Machine-learning estimates, not calculations

compound; method; remark; result
Pm-3m CoAl(100) on Fm-3m Pd(111); ML-predicted r²SCAN+rVV10; -; work of separation per unit area 4.77 J/m^2
PtGe2 (010) (Pnnm) with a ScRh3 (110) (Pm-3m) overlayer; ML-predicted r²SCAN+rVV10; -; work of separation per unit area 3.59 J/m^2
K2MgH4 (001) (I4/mmm) with a NiO (100) (Fm-3m) overlayer; ML-predicted r²SCAN+rVV10; -; work of separation per unit area 0.61 J/m^2
Pt3Sn (111)/SnO2-terminated BaSnO3 (001); ML-predicted r²SCAN+rVV10; this method failed a lab check: a work of adhesion's change between two substrates; interface separation energy 1.6 J/m^2
HfSiS (001) (P4/nmm) with a Co (110) (Fm-3m) overlayer; ML-predicted r²SCAN+rVV10; -; work of separation per unit area 1.68 J/m^2
RuSi (100) (P213) with a PtSe2 (0001) (P-3m1) overlayer; ML-predicted r²SCAN+rVV10; this method failed a lab check: work of separation; work of separation per unit area 1.28 J/m^2
P63/mmc WSe2(0001) on I4/mmm RbAgO(110); ML-predicted r²SCAN+rVV10; -; work of separation per unit area 0.38 J/m^2
RbTbS2 (10-14) (R-3m) with a SiO2 (10-10) (P3221) overlayer; ML-predicted r²SCAN+rVV10; -; work of separation per unit area 1.46 J/m^2